Calculated results with some random noise added

| compound | case | theory | remark | transition level above valence band (+5/+3) [eV] |
|---|---|---|---|---|
| alpha-gallium nitride | C_N-Li_Ga complex | approximate HSE | C_N–Li_Ga(+5) can rearrange into a lower defect; C_N–Li_Ga(+5) may not be converged; C_N–Li_Ga(+3) can rearrange into a lower defect; C_N–Li_Ga can rearrange into a lower defect | 0.01 |